Estimates for ideal, clean interfaces

## cubic lanthanum monosulfide (100) on tetragonal cobalt distannide (101)
ML-predicted r2SCAN+rVV10 results
separation work: 1.38 J/m^2

## N-terminated Ti3AlN(001) with a molybdenum(110) overlayer
ML-predicted r2SCAN+rVV10 results
remark: this method has passed no lab check, and failed one on pairs that react
ideal work of separation (W_sep): 3.8 J/m^2